Task: estimate the ML-HSE06 hybrid DFT result for Sr3V4O12 in Im-3m, No. 229.
Answer: estimated band gap 0.00 eV

Q: What does ML-HSE06 hybrid DFT give for CsEuSb in P4/nmm, No. 129?
A: The estimated band gap is 1.61 eV.

Task: estimate the ML-G0W0 with spin-orbit coupling result for Sr2SbI in R-3m.
Answer: estimated band gap 2.09 eV

Q: What does ML-HSE06 hybrid DFT give for C9F6CoN8O2 in C2, No. 5?
A: The estimated band gap is 3.74 eV.

Q: What does ML-HSE06 hybrid DFT give for In4GaAs5 in R3m, No. 160?
A: The estimated band gap is 0.32 eV.

Q: What does ML-HSE06 hybrid DFT give for K3PO3Se in P21/m, No. 11?
A: The estimated band gap is 4.68 eV.

Q: What does ML-HSE06 hybrid DFT give for Rb3AlAs2O8 in P-3m1, No. 164?
A: The estimated band gap is 5.39 eV.

Q: What does ML-G0W0 with spin-orbit coupling give for TiSO4 in Fmm2?
A: The estimated band gap is 3.46 eV.